Estimates for ideal, clean interfaces

1. Cu3Au-type NbIr3(100) on an orthorhombic Na2S5(110) substrate: surrogate r2SCAN+rVV10 (remark: this method failed a lab check: work of separation) work of separation 2.9 J/m²
2. orthorhombic Si2N2O(110) on a rhombohedral IrF3(01-12) substrate: surrogate r2SCAN+rVV10 work of separation 2.3 J/m²
3. rock-salt ThGe(100) on an orthorhombic CaAg(001) substrate: surrogate r2SCAN+rVV10 work of separation 1.4 J/m²
4. tetragonal NbP(001) on a cubic CoSi(100) substrate: surrogate r2SCAN+rVV10 work of separation 4.2 J/m²
5. Cmcm ZrGe2(001) on P4/mmm FePt(100): surrogate r2SCAN+rVV10 work of separation 3.2 J/m²
6. Fm-3m KH(100) on P4/nmm BiOCl(001): surrogate r2SCAN+rVV10 work of separation 0.3 J/m²
7. MoSi2(001)–Pt(001) interface: surrogate r2SCAN+rVV10 (remark: this method has passed no lab check, and failed one on pairs that react) work of separation 5.3 J/m²
8. P63/mmc V2AlC(0001) on I4/mmm Ca4P2O(001): surrogate r2SCAN+rVV10 (remark: this method failed a lab check: work of separation) work of separation 1.6 J/m²
9. cubic ScAl3(111) on a face-centered cubic Pd(110) substrate: surrogate r2SCAN+rVV10 work of separation 4.3 J/m²
10. β-BaB2O4(11-20) on a rhombohedral RbHoS2(0001) substrate: surrogate r2SCAN+rVV10 work of separation 0.7 J/m²
11. Cmcm TaB(010) on Fm-3m K2PtCl6(100): surrogate r2SCAN+rVV10 (remark: this method failed a lab check: work of separation) work of separation 1.1 J/m²
12. cubic LaCd(110) on a tetragonal NbPd3(112) substrate: surrogate r2SCAN+rVV10 work of separation 3 J/m²
13. trigonal Sb2Te(0001) on a pyrochlore Bi2Ir2O7(111) substrate: surrogate r2SCAN+rVV10 work of separation 0.9 J/m²
14. α-Ga(001) on an orthorhombic Y3TaO7(110) substrate: surrogate r2SCAN+rVV10 (remark: this method failed a lab check: work of separation) work of separation 1 J/m²
15. Fm-3m Cu(100) on I41/a HfGeO4(001): surrogate r2SCAN+rVV10 (remark: this method failed a lab check: work of separation) work of separation 0.9 J/m²
16. body-centered cubic W(110) on an orthorhombic Pd2B(101) substrate: surrogate r2SCAN+rVV10 work of separation 4.4 J/m²
17. orthorhombic Cr3C2(001) on a trigonal Sc2C(01-11) substrate: surrogate r2SCAN+rVV10 work of separation 3.4 J/m²
18. ReO3-type ScF3(110) on a cubic NaBr(110) substrate: surrogate r2SCAN+rVV10 work of separation 0.8 J/m²
19. orthorhombic PtSi(100) on a tetragonal MoSi2(001) substrate: surrogate r2SCAN+rVV10 work of separation 3.3 J/m²
20. I4/mcm Zr2Si(001) on Pm-3m LuPd(100): surrogate r2SCAN+rVV10 work of separation 3.6 J/m²
21. I4/mcm Ta2Ni(110) on I-4 Ti3Ge(110): surrogate r2SCAN+rVV10 work of separation 4.3 J/m²
22. cubic NdB6(111) on an orthorhombic BiNbO4(010) substrate: surrogate r2SCAN+rVV10 (remark: this method failed a lab check: work of separation) work of separation 0.7 J/m²
23. cubic YPd3(111) on a monoclinic NiWO4(120) substrate: surrogate r2SCAN+rVV10 (remark: this method failed a lab check: work of separation) work of separation 1.6 J/m²
24. tetragonal Ta2Ni(110) on a hexagonal Pr(0001) substrate: surrogate r2SCAN+rVV10 work of separation 3.3 J/m²